Task: estimate the ML-HSE06 result for glassy Si$_{0.59}$Al$_{0.41}$O$_{1.05}$N$_{0.5}$ (remark: a learned potential made the glass).
Answer: predicted electronic band gap taking tail states into account 4.56 eV

Task: estimate the ML-r2SCAN result for glassy (Sc$_{2}$O$_{3}$)$_{0.449}$(SiO$_{2}$)$_{0.551}$ (remark: a learned potential made the glass).
Answer: predicted electronic band gap taking tail states into account 4.27 eV

Task: estimate the ML-r2SCAN result for glassy (Y$_{2}$O$_{3}$)$_{0.323}$(SiO$_{2}$)$_{0.387}$(Al$_{2}$O$_{3}$)$_{0.169}$(Ta$_{2}$O$_{5}$)$_{0.121}$ (remark: a learned potential made the glass).
Answer: predicted electronic band gap taking tail states into account 4.22 eV

Q: What does ML-r2SCAN give for glassy (SrO)$_{0.471}$(Al$_{2}$O$_{3}$)$_{0.223}$(SiO$_{2}$)$_{0.255}$(Y$_{2}$O$_{3}$)$_{0.051}$ (remark: a learned potential made the glass)?
A: The predicted electronic band gap taking tail states into account is 4.07 eV.

Task: estimate the ML-r²SCAN+D3 result for amorphous As49Si15Se21Te15 (remark: a learned potential made the glass).
Answer: predicted band gap (tail states excluded) 1.43 eV

Q: What does ML-HSE06 give for glassy As$_{9}$Te$_{91}$ (at.%) (remark: a learned potential made the glass)?
A: The predicted band gap (tail states excluded) is 1.11 eV.

Task: estimate the ML-HSE06 result for glassy (Y$_{2}$O$_{3}$)$_{0.336}$(SiO$_{2}$)$_{0.507}$(Ta$_{2}$O$_{5}$)$_{0.157}$ (remark: a learned potential made the glass).
Answer: predicted electronic band gap taking tail states into account 5.23 eV

Q: What does ML-HSE06 give for amorphous La61Si24Y15 oxide (remark: a learned potential made the glass)?
A: The predicted electronic band gap taking tail states into account is 5.24 eV.

Task: estimate the ML-r2SCAN result for glassy Si$_{0.46}$Y$_{0.33}$Al$_{0.14}$Ti$_{0.07}$O$_{1.37}$N$_{0.26}$ (remark: a learned potential made the glass).
Answer: predicted electronic band gap taking tail states into account 2.85 eV

Q: What does ML-r2SCAN give for amorphous Sr60Al33Sc7 oxide (remark: a learned potential made the glass)?
A: The predicted electronic band gap taking tail states into account is 3.49 eV.

Q: What does ML-r²SCAN+D3 give for amorphous Si17Se56Te27 (remark: a learned potential made the glass)?
A: The predicted band gap (tail states excluded) is 1.45 eV.

Task: estimate the ML-r2SCAN result for amorphous Al57As37La6 oxynitride with 32% N (remark: a learned potential made the glass).
Answer: predicted electronic band gap taking tail states into account 2.79 eV